Machine-learning estimates, not calculations

Within ML-estimated r²SCAN+rVV10, a film of cubic LiZn(111) on trigonal ZrS2(0001) (remark: this method failed a lab check: work of separation) is found to have a work of separation of 1 J/m². Within ML-estimated r²SCAN+rVV10, a film of γ′-Cu3Al(100) on orthorhombic PtGe(101) is found to have a work of separation of 2.8 J/m². Within ML-estimated r²SCAN+rVV10, a film of orthorhombic Nb5B6(010) on hexagonal ScB2(0001) is found to have a work of separation of 5.8 J/m². Within ML-estimated r²SCAN+rVV10, a film of cubic CoAl2O4(100) on cubic CaS(100) is found to have a work of separation of 1.5 J/m².